Machine-learning estimates, not calculations

{"compound": "C", "space_group": "Fd-3m", "system": "La on C's site next to P on C's site", "method": "ML-predicted HSE06", "remark": "shallow levels aren't counted", "+2/+1 charge-state transition energy above the VBM [eV]": 1.25}
{"compound": "HfZrO4", "space_group": "Pc", "system": "complex of In replacing a Hf atom and substitutional S on the O sublattice, an ordered alloy", "method": "ML-predicted HSE06", "remark": "shallow levels aren't counted", "ε(+3/+1) above the valence band maximum [eV]": 1.8}